Compound, Method, Remark, Dens. [g cm⁻³]
a-Ba0.51Hf0.22Y0.21Zr0.06O1.385, ML-r2SCAN+rVV10, a learned potential made the glass, 6.04